Estimated by a model fitted to DFT

- rhombohedral TaLiO3 (R3c), As diffusing interstitially, 1+ charge state: estimated r2SCAN migration barrier 0.98 eV